Surrogate-model predictions

Co(0001) bonded to VB(101)
functional: ML-predicted r2SCAN+rVV10
remark: this method has passed no lab check, and failed one on pairs that react
interface separation energy: 4.25 J/m²

Y5Si3(0001) deposited on Ir(100)
functional: ML-predicted r2SCAN+rVV10
work of separation per unit area: 5.06 J/m²

TaNi3(010) deposited on Pt(110)
functional: ML-predicted r2SCAN+rVV10
work of separation per unit area: 5.35 J/m²

VRh3(100) deposited on LiC(011)
functional: ML-predicted r2SCAN+rVV10
remark: this method failed a lab check: work of separation
work of separation per unit area: 2.03 J/m²

LaRh(010) deposited on Ca(111)
functional: ML-predicted r2SCAN+rVV10
work of separation per unit area: 1.12 J/m²

Ga(111) deposited on Pt(111)
functional: ML-predicted r2SCAN+rVV10
work of separation per unit area: 3.75 J/m²

SiTe2(0001) deposited on Cu3Sn(100)
functional: ML-predicted r2SCAN+rVV10
work of separation per unit area: 0.71 J/m²

Ni3P(100) deposited on BaAg2(112)
functional: ML-predicted r2SCAN+rVV10
work of separation per unit area: 2.09 J/m²

Pm-3m HfRu(111) on R-3m Sb(0001)
functional: ML-predicted r2SCAN+rVV10
work of separation per unit area: 3.04 J/m²

SiC(111)B (F-43m) deposited on KCl(100)
functional: ML-predicted r2SCAN+rVV10
work of separation per unit area: 0.51 J/m²

GeSe(001) deposited on ZnAs2(100)
functional: ML-predicted r2SCAN+rVV10
work of separation per unit area: 0.43 J/m²

P63/mmc Ti2AlC(0001) on Pbca HfO2(010)
functional: ML-predicted r2SCAN+rVV10
remark: this method failed a lab check: work of separation
work of separation per unit area: 3.29 J/m²

TaS2(0001) deposited on Na3As(0001)
functional: ML-predicted r2SCAN+rVV10
remark: this method failed a lab check: work of separation
work of separation per unit area: 0.92 J/m²

Cmcm YSi(001) on P63/mmc PtSb(10-10)
functional: ML-predicted r2SCAN+rVV10
work of separation per unit area: 2.04 J/m²

P-6m2 LiPd(0001) on I41/amd BaCu2O2(100)
functional: ML-predicted r2SCAN+rVV10
remark: this method failed a lab check: work of separation
work of separation per unit area: 1.21 J/m²

K(110) bonded to TiB(101)
functional: ML-predicted r2SCAN+rVV10
remark: this method has passed no lab check, and failed one on pairs that react
interface separation energy: 1.15 J/m²

BaS3(001) deposited on ZnO2H2(001)
functional: ML-predicted r2SCAN+rVV10
work of separation per unit area: 0.8 J/m²

CoPt(101) deposited on RuO2(100)
functional: ML-predicted r2SCAN+rVV10
work of separation per unit area: 2.27 J/m²

Na3As(10-10) deposited on cubic C(110)
functional: ML-predicted r2SCAN+rVV10
work of separation per unit area: 0.89 J/m²

cubic La(100) deposited on VB(111)
functional: ML-predicted r2SCAN+rVV10
work of separation per unit area: 3.01 J/m²

SrPd2(111) deposited on W5Si3(110)
functional: ML-predicted r2SCAN+rVV10
work of separation per unit area: 2.51 J/m²

P-6m2 TaN(10-10) on P-4m2 HgCdTe2(001) [zincblende (100)]
functional: ML-predicted r2SCAN+rVV10
remark: this method failed a lab check: work of separation
work of separation per unit area: 0.38 J/m²

P6/mmm LaCu2(0001) on P-3m1 PtSe2(0001)
functional: ML-predicted r2SCAN+rVV10
work of separation per unit area: 1.63 J/m²

P63/mmc Ru(0001) on Pnma IrGe(001)
functional: ML-predicted r2SCAN+rVV10
work of separation per unit area: 3.79 J/m²